Machine-learning estimates, not calculations

* zinc-blende SiC, complex of hafnium at a silicon site and tin at a carbon site: ML-predicted HSE06 binding energy (positive if they attract) (between neutral defects) 0.05 eV
* α-Al2O3 [R-3c], V_Al defect in the first coordination shell of a single W atom replacing Al: ML-predicted HSE06 binding energy associated with W_Al(+3) + v_Al(-1) → W_Al–v_Al(+2) 2.26 eV
* baddeleyite-type HfO2, complex of a La_Hf substitution and a potassium interstitial: estimated HSE06 binding energy in the neutral charge state 5.21 eV
* monoclinic ZrO2 [P21/c], single Mn atom replacing Zr directly beside the F_O substitutional defect: ML-predicted HSE06 binding energy (positive if they attract) (F_O(+1) + Mn_Zr(0) → F_O–Mn_Zr(+1)) 0.12 eV
* C [Fd-3m], one Sn atom in place of a host C atom adjacent to interstitial Cl: surrogate HSE06 binding energy for all-neutral constituents 0.48 eV
* HfZrO4 [Pc], Be substituting for Zr next to an extra, interstitial F atom, an ordered alloy: ML-estimated HSE06 stabilization energy of the pair in Be_Zr(-1) + F_i(0) → Be_Zr–F_i(-1) 1.68 eV
* β-Ga2O3, 1NN complex of the Sr-on-Ga substitution with C substituting for O: ML-estimated HSE06 binding energy (positive if they attract) (Fermi level at mid-gap) 1.72 eV
* rutile GeO2, extra, interstitial Cl atom beside Zn in place of one Ge atom: estimated HSE06 equilibrium binding energy at the valence band's top 1.01 eV
* Si-I, one Cr atom in an interstitial position with Bi on the Si sublattice as its nearest neighbour: ML-estimated HSE06 pair binding energy (Bi_Si(+1) + Cr_i(+1) → Bi_Si–Cr_i(+2)) -0.31 eV
* wurtzite GaN, Na on Ga's site next to S on N's site: estimated HSE06 fixed-charge binding energy (q = 0) 0.95 eV
* anatase (TiO2), complex of F at an O site and substitutional Te on the O sublattice: estimated HSE06 binding energy (positive if they attract) (F_O(+1) + Te_O(+6) → F_O–Te_O(+7)) -0.31 eV
* ZrSiO4 [I41/amd], Al occupying one Zr site adjacent to Ti on the Si sublattice: estimated HSE06 binding energy (attraction positive) for Al_Zr(+1) + Ti_Si(0) → Al_Zr–Ti_Si(+1) 0.54 eV
* bixbyite In2O3 [Ia-3], Sb_In-V_O pair: ML-estimated HSE06 charge-conserving binding energy for Sb_In(+2) + v_O(+1) + e⁻ → Sb_In–v_O(+2) 0.06 eV